Estimates for ideal, clean interfaces

Compound & Method & Remark & Work of separation [J m⁻²] \\
\hline
α-Al(100)/cubic indium antimonide (100) interface & estimated r²SCAN+rVV10 & this method failed a lab check: work of separation & 1.34 \\
γ′-Cu$_{3}$Al(001)/L12 trinickel silicide (111) interface & estimated r²SCAN+rVV10 & - & 3.8 \\
Cmcm Nb2B3(111) on Im-3m Na(110) & estimated r²SCAN+rVV10 & - & 1.32 \\
phase III potassium nitrate (11-20)/tetragonal zinc cyanamide (110) interface & estimated r²SCAN+rVV10 & - & 0.38 \\
orthorhombic Ca$_{3}$SiO(110)/cubic ceria(111) interface & estimated r²SCAN+rVV10 & - & 1.5 \\
Pbcn V2C(110) on Cmc21 Si2N2O(110) & estimated r²SCAN+rVV10 & this method failed a lab check: work of separation & 3.28 \\
tetragonal actinium oxybromide (001)/rhombohedral Ca$_{2}$PI(10-14) interface & estimated r²SCAN+rVV10 & - & 0.54 \\
tetragonal V$_{8}$N(110)/monoclinic Ga$_{4}$GeO$_{8}$(001) interface & estimated r²SCAN+rVV10 & this method failed a lab check: work of separation & 3.57 \\
hexagonal tantalum disilicide (0001)/rhombohedral ZnPdF$_{6}$(0001) interface & estimated r²SCAN+rVV10 & this method failed a lab check: work of separation & 5.01 \\
anti-PbCl2-type cesium sulfide (001)/chalcopyrite magnesium germanium phosphide (001) interface & estimated r²SCAN+rVV10 & - & 0.54 \\
β-Zr$_{2}$N$_{2}$S(0001)/silicon carbide (111)B (F-43m) interface & estimated r²SCAN+rVV10 & - & 1.59 \\
tetragonal yttrium disilicide (101)/orthorhombic zinc germanium nitride (010) interface & estimated r²SCAN+rVV10 & this method failed a lab check: work of separation & 2.08 \\